Machine-learning estimates, not calculations

crystal; functional; remark; result
R-3 CaSnO3(01-12) on P63mc GaN(10-10); ML-r2SCAN+rVV10; -; ideal work of separation (W_sep) 1.29 J m⁻²
orthorhombic Ni3B(010) deposited on cubic TiC(100); ML-r2SCAN+rVV10; -; ideal work of separation (W_sep) 3.62 J m⁻²
orthorhombic NiSi(001) deposited on cubic NbRh3(100); ML-r2SCAN+rVV10; -; ideal work of separation (W_sep) 4.48 J m⁻²
Sn(100) on MoC(10−11) (tungsten carbide structure); ML-r2SCAN+rVV10; this method has passed no lab check, and failed one on pairs that react; separation work 2.47 J m⁻²
orthorhombic Ru2Si(010) deposited on cubic Pt(111); ML-r2SCAN+rVV10; -; ideal work of separation (W_sep) 4.42 J m⁻²
I4/mmm Ca4Bi2O(001) on Pm-3m Ca3SnO(110); ML-r2SCAN+rVV10; -; ideal work of separation (W_sep) 0.72 J m⁻²
cubic Co2MnGa(111) deposited on rhombohedral TlBiTe2(0001); ML-r2SCAN+rVV10; this method failed a lab check: work of separation; ideal work of separation (W_sep) 1.31 J m⁻²
Pb(111) on a V2C(110) substrate; ML-r2SCAN+rVV10; this method has passed no lab check, and failed one on pairs that react; separation work 2.24 J m⁻²
I-42d CdSnP2(100) on Pbcm CaNb2O4(100); ML-r2SCAN+rVV10; -; ideal work of separation (W_sep) 1.22 J m⁻²
I-4 Ni3P(100) on F-43m ZnTe(100); ML-r2SCAN+rVV10; this method failed a lab check: work of separation; ideal work of separation (W_sep) 1.4 J m⁻²
Ni(001) on TiSi-ended Ti5Si3(0001) (Mn5Si3 structure); ML-r2SCAN+rVV10; this method has passed no lab check, and failed one on pairs that react; separation work 4.44 J m⁻²
cubic NbIr3(111) deposited on hexagonal Nb4AlC3(0001); ML-r2SCAN+rVV10; -; ideal work of separation (W_sep) 5.46 J m⁻²
Au(001) on a Ni2Si(210) substrate; ML-r2SCAN+rVV10; this method has passed no lab check, and failed one on pairs that react; separation work 2.89 J m⁻²
cubic MgAu(110) deposited on hexagonal Re(10-10); ML-r2SCAN+rVV10; -; ideal work of separation (W_sep) 3.03 J m⁻²
cubic MgS(100) deposited on orthorhombic K2SO4(001); ML-r2SCAN+rVV10; -; ideal work of separation (W_sep) 0.38 J m⁻²
W(110) on a layered boron nitride-type BN(0001) substrate; ML-r2SCAN+rVV10; this method failed its lab check; separation work 0.94 J m⁻²
Fm-3m ZrN(100) on I4/mmm Gd2BiO2(101); ML-r2SCAN+rVV10; -; ideal work of separation (W_sep) 1.36 J m⁻²
hexagonal ZrTe(10-10) deposited on tetragonal TiAlN2(001) [rock salt (100)]; ML-r2SCAN+rVV10; -; ideal work of separation (W_sep) 1.09 J m⁻²
trigonal SnS2(0001) deposited on orthorhombic CaSO4(100); ML-r2SCAN+rVV10; -; ideal work of separation (W_sep) 0.24 J m⁻²
hexagonal GaN(10-10) deposited on orthorhombic ZnSiN2(010); ML-r2SCAN+rVV10; -; ideal work of separation (W_sep) 2.15 J m⁻²
orthorhombic CuTe(001) deposited on hexagonal Hf3Al3C5(0001); ML-r2SCAN+rVV10; -; ideal work of separation (W_sep) 1.48 J m⁻²
hexagonal Be(0001) deposited on cubic Pd(100); ML-r2SCAN+rVV10; -; ideal work of separation (W_sep) 4.7 J m⁻²
cubic NbN(100) deposited on orthorhombic Na2PtO2(010); ML-r2SCAN+rVV10; this method failed a lab check: work of separation; ideal work of separation (W_sep) 1.46 J m⁻²
hexagonal ThNi2(10-11) deposited on monoclinic Ta6S(001); ML-r2SCAN+rVV10; -; ideal work of separation (W_sep) 3.84 J m⁻²